About these data: all values are estimated by a machine-learned model of the named method and are neither calculated nor measured. Some random noise has been added.

At the estimated HSE06 level, the pairing energy (isolated neutral defects minus neutral pair, positive if bound) for the nearest-neighbour configuration of an interstitial Na atom and one C atom in place of a host Se atom in ZnSe is 2.8 eV.
Evaluating the work of separation for an overlayer of Co(0001) on ScPO4(100) (zircon structure) with 7.9e14 atoms/cm² of O at the buried interface (remark: not checked against measurements) with estimated r2SCAN gives about 0.2 J/m2.
In this work, the pair binding energy for a complex of substitutional Pd on the Ge site and the S_i defect at nearest-neighbour separation in SiGe, ordered as zinc blende (the real alloy is random) (remark: all defects neutral) at the estimated HSE06 level is about 1.3 eV.
The interfacial segregation energy that estimated r2SCAN assigns to Bi on the Si sublattice at the interface between Lu and Si(110) (remark: an idealized interface) is -1.6 eV.
When the Ir(111)/spinel-type ZnGa2O4(001) boundary decorated with an amount of S equivalent to 0.24 ML (remark: this method failed a lab check: a work of adhesion's change between two substrates) is treated with estimated r2SCAN+rVV10, the work of separation after relaxation is 0.47 J/m².
The estimated r2SCAN+rVV10 result for the film-substrate work of separation (including relaxation, with the impurity remaining on the surface where it is more stable) of the Sn(100)/YF3(001) (β-YF3 structure) interface after the addition of F at 1 monolayer coverage (remark: this method failed a lab check: a work of adhesion's change between two substrates) is 1.3 J/m².
Evaluating the binding energy (energy released when two neutral defects form a neutral pair) for a single Co atom replacing Ge and the Ta_i defect side by side in Ge with estimated HSE06 gives 2.7 eV.
The estimated HSE06 functional places the binding energy (energy released when two neutral defects form a neutral pair) for one Sb atom in place of a host Se atom adjacent to the Sr_Zn substitutional defect in zinc-blende ZnSe at 0.25 eV.
Estimated HSE06 predicts the pair binding energy (energy of the isolated neutral defects minus that of the neutral pair) for an interstitial Al atom in the first coordination shell of Cu on the Ga sublattice in zinc-blende GaSb to be 1.67 eV.
In estimated r2SCAN, the work of adhesion (energy per area to part the interface into relaxed surfaces, leaving the impurity where the energy is lower) associated with Al(111)/Nb-ended aluminium diboride-type NbB2(0001) with O at an areal density of 10.3 nm^-2 between film and substrate (remark: not checked against measurements) is about 1.84 J/m².
Within estimated HSE06, the neutral binding energy (referenced to the two isolated neutral defects, positive if pairing is favoured) for P at a site normally held by Te paired with a single Pd interstitial at nearest-neighbour distance in zinc-blende ZnTe comes to 1.8 eV.
For the relaxed work of separation for the interface between Ag(001) and TiN(001) (rock salt structure) containing 6.2 atoms of Cl per square nanometre (remark: this method has passed no lab check, and failed one on pairs that react), the estimated r2SCAN+rVV10 value is about 1.2 J/m².
With estimated r2SCAN, the bulk-to-interface segregation energy for interstitial vanadium at the Si(001) face beneath a layer of amorphous Hf2La2O7 (remark: an idealized interface; a learned potential made the glass) is -0.40 eV.
The value we adopt for the estimated HSE06 pairwise binding energy of the 1NN complex of Ru on the Si sublattice with one Li atom in an interstitial position in Si (remark: all defects neutral) is about 1.4 eV.
In estimated r2SCAN, the interfacial dopant segregation energy associated with In on a host lattice site at the interface of Ni on Si(001) (remark: an idealized interface) is -2.37 eV.
Property: segregation energy (negative when the best interface site is more stable than a site inside the semiconductor); system: the TaPd3/Ge(111) heterointerface hosting Ga on a host lattice site (remark: an idealized interface); estimated r2SCAN value: about -0.57 eV.
Method: estimated HSE06; property: total cluster binding energy; structure: a vacant site bordered by two Te in substitutional positions in germanium (remark: all defects neutral); value: 5.0 eV.
